Estimates, from a fitted model

# ML-estimated band gap [eV]; ML-estimated room-temperature thermal conductivity [W/(m K)]; ML-estimated volume per atom [Å³]
Cr0.94In0.06SiTe3 0.41 1.04 27.3
In0.75C0.25N 2.06 10.1 14.48
FeTa6YO18 3.08 2.51 11.99
BiFe2TbO6 (#62) 1.79 2.80 12.02
Bi2InClO4 2.40 2.06 16.16
CuGaGePbSe6 1.50 0.68 25.0
Bi2TeH8Br6O5 2.59 0.69 18.12
BaTb2S4 2.77 1.50 25.5
Sr0.98Ba0.02O 5.63 6.4 17.18
InCuSe1.79S0.21 0.98 2.72 23.9
Be4KP3 1.75 7.9 15.75
Na4LaAl3Se6S2 2.99 0.78 25.2
MoS1.83Se0.17 1.80 37.3 17.86
Li2NiHf3S8 1.26 1.44 19.25
Zn0.05Ga0.95Sb0.97Te0.03 0.75 12.2 28.5
SrV2ZnS7 1.45 1.03 21.5